Estimated by a model fitted to DFT

{"formula": "cobalt monosilicide (111) [P2_13]/CaAg(010) [Cmcm]", "xc": "ML-predicted r²SCAN+rVV10", "work of interfacial separation [J m⁻²]": 2.36}